## Bi<sub>3</sub>(TeO<sub>6</sub>)(AlO<sub>3</sub>) in P6<sub>3</sub>, hexagonal, bismuth antisite on the tellurium site, in the growth environment that most promotes this defect
ML-r2SCAN with HSE06 band edges results
remark: further charges may be stable
formation energy with Fermi level at valence band top (charge +2): 2.3 eV

## CuBa<sub>2</sub>InS<sub>4</sub> in I-42m, tetragonal, vacancy on the sulfur sublattice, in the growth environment that most promotes this defect
ML-r2SCAN with HSE06 band edges results
remark: further charges may be stable
formation energy with Fermi level at valence band top (charge +2): 0.1 eV

## InTa<sub>3</sub>N<sub>6</sub> in Cmcm, orthorhombic, potassium substituting for indium, in the growth environment that most promotes this defect
ML-r2SCAN+rVV10 with HSE06 band edges results
remark: further charges may be stable
formation energy with Fermi level at valence band top (charge +2): 2.5 eV

## CdS (cadmium sulfide) in P6<sub>3</sub>mc, hexagonal, oxygen substituting for sulfur, in the growth environment that most promotes this defect
ML-r2SCAN+rVV10 with HSE06 band edges results
remark: further charges may be stable
formation energy with Fermi level at valence band top (charge +2): 1.3 eV

## HgMg2Se3 in Cc, Hg vacancy, in the growth that favours it most
ML-r2SCAN+rVV10 with HSE06 band edges results
remark: further charges may be stable
formation energy with Fermi level at valence band top (charge +2): 1.3 eV

## HfS<sub>3</sub> (hafnium trisulfide) in Cmcm, orthorhombic, phosphorus substituting for sulfur, in the growth environment that most promotes this defect
ML-r2SCAN+rVV10 with HSE06 band edges results
remark: further charges may be stable
formation energy with Fermi level at valence band top (charge +2): 1.1 eV

## Sr<sub>5</sub>SeTe<sub>4</sub> in I4/mmm, tetragonal, vacancy on the strontium sublattice, in the growth environment that most promotes this defect
ML-r2SCAN with HSE06 band edges results
remark: further charges may be stable
formation energy with Fermi level at valence band top (charge +2): 2.2 eV

## ZnSiP<sub>2</sub> (zinc silicon phosphide) in I-42d, tetragonal, phosphorus antisite on the zinc site, in the growth environment that most promotes this defect
ML-r2SCAN with HSE06 band edges results
remark: further charges may be stable
formation energy with Fermi level at valence band top (charge +2): 0.6 eV

## Bi(N<sub>3</sub>)<sub>3</sub> (bismuth triazide) in P-1, triclinic, vacancy on the nitrogen sublattice, in the growth environment that most promotes this defect
ML-r2SCAN with HSE06 band edges results
remark: further charges may be stable
formation energy with Fermi level at valence band top (charge +2): -1.8 eV

## AcOBr (actinium oxybromide) in P4/nmm, tetragonal, actinium interstitial, in the growth environment that most promotes this defect
ML-r2SCAN+rVV10 with HSE06 band edges results
remark: further charges may be stable
formation energy with Fermi level at valence band top (charge +2): -1.4 eV

## Lu<sub>3</sub>Sc<sub>5</sub>O<sub>12</sub> in Ia-3d, cubic, manganese substituting for scandium, in the growth environment that most promotes this defect
ML-r2SCAN with HSE06 band edges results
remark: further charges may be stable
formation energy with Fermi level at valence band top (charge +2): -2.9 eV

## grossite (calcium dialuminate), carbon substituting for oxygen, in the growth environment that most promotes this defect
ML-r2SCAN with HSE06 band edges results
remark: further charges may be stable
formation energy with Fermi level at valence band top (charge +2): -0.3 eV

## ZnY2PtO5 in P4/mbm, V on Pt's site, in the growth that favours it most
ML-r2SCAN with HSE06 band edges results
remark: further charges may be stable
formation energy with Fermi level at valence band top (charge +2): 1.8 eV

## Sr2Sn in Pnma, Sr vacancy, in the growth that favours it most
ML-r2SCAN with HSE06 band edges results
remark: further charges may be stable
formation energy with Fermi level at valence band top (charge +2): 2.4 eV

## Be<sub>2</sub>GeSiAs<sub>4</sub> in I-4, tetragonal, lanthanum substituting for germanium, in the growth environment that most promotes this defect
ML-r2SCAN with HSE06 band edges results
remark: further charges may be stable
formation energy with Fermi level at valence band top (charge +2): 4.0 eV

## Al<sub>4</sub>Sb<sub>3</sub>As in P-43m, cubic, vacancy on the antimony sublattice, in the growth environment that most promotes this defect
ML-r2SCAN+rVV10 with HSE06 band edges results
remark: further charges may be stable
formation energy with Fermi level at valence band top (charge +2): 2.7 eV

## Y3TaO7 in P-1, interstitial O, in the growth that favours it most
ML-r2SCAN with HSE06 band edges results
remark: further charges may be stable
formation energy with Fermi level at valence band top (charge +2): 0.8 eV

## In<sub>2</sub>Ti<sub>2</sub>O<sub>7</sub> in C2/m, monoclinic, carbon substituting for oxygen, in the growth environment that most promotes this defect
ML-r2SCAN with HSE06 band edges results
remark: further charges may be stable
formation energy with Fermi level at valence band top (charge +2): -1.0 eV

## Hg<sub>3</sub>SeS<sub>2</sub> in Cc, monoclinic, vacancy on the mercury sublattice, in the growth environment that most promotes this defect
ML-r2SCAN with HSE06 band edges results
remark: further charges may be stable
formation energy with Fermi level at valence band top (charge +2): 1.0 eV

## Ba<sub>2</sub>SiP<sub>4</sub> in I-42d, tetragonal, phosphorus interstitial, in the growth environment that most promotes this defect
ML-r2SCAN with HSE06 band edges results
remark: further charges may be stable
formation energy with Fermi level at valence band top (charge +2): 0.8 eV

## BaF7Ta in Pa-3, Co substitutional on F (CoF), growth conditions most conducive to defect formation
ML-r2SCAN with HSE06 band edges results
remark: further charges may be stable
formation energy with Fermi level at valence band top (charge +2): -5.1 eV

## Ca<sub>2</sub>Si (dicalcium silicide) in Pnma, orthorhombic, calcium interstitial, in the growth environment that most promotes this defect
ML-r2SCAN with HSE06 band edges results
remark: further charges may be stable
formation energy with Fermi level at valence band top (charge +2): 1.5 eV

## ScAlN<sub>2</sub> in P-1, triclinic, nitrogen antisite on the aluminum site, in the growth environment that most promotes this defect
ML-r2SCAN with HSE06 band edges results
remark: further charges may be stable
formation energy with Fermi level at valence band top (charge +2): 4.0 eV

## CuGaMoO<sub>5</sub> in Pbcn, orthorhombic, vacancy on the copper sublattice, in the growth environment that most promotes this defect
ML-r2SCAN with HSE06 band edges results
remark: further charges may be stable
formation energy with Fermi level at valence band top (charge +2): 0.8 eV